Estimates from a network trained on simulations for known or invented materials (not simulated directly):

| formula | theory | remark | predicted E_g excluding tail states [eV] |
|---|---|---|---|
| amorphous Ge32S4Te64 | ML-HSE06 | a learned potential made the glass | 1.3 |